crystal  symmetry  theory  R at the reflectance dip [%]
PtGaIr4  I4_1/amd  ML-r2SCAN  63.3
Au2Si3Bi  Pmma  ML-r2SCAN  48.7